Learned estimates of DFT results for possibly hypothetical materials (not first-principles results):

Q: What does ML-HSE06 give for Cs2RbKF4 (P2/m)?
A: The estimated band-gap energy is 7.37 eV.

Task: estimate the ML-HSE06 result for AlSnGeP (R3m).
Answer: estimated band-gap energy 0.60 eV

Task: estimate the ML-HSE06 result for AuSCl (P-1).
Answer: estimated band-gap energy 1.35 eV

Task: estimate the ML-HSE06 result for Rb7Sn7PdI7Cl16 (P-1).
Answer: estimated band-gap energy 1.72 eV

Q: What does ML-HSE06 give for SrCaMg2Pt4O12 (P1)?
A: The estimated band-gap energy is 3.06 eV.

Q: What does ML-HSE06 give for LaPaO4 (P4/mmm)?
A: The estimated band-gap energy is 4.10 eV.

Q: What does ML-HSE06 give for RbMn2Tl3Br3Cl6 (R3)?
A: The estimated band-gap energy is 3.00 eV.

Task: estimate the ML-HSE06 result for SnGe3Se4 (Pm).
Answer: estimated band-gap energy 1.18 eV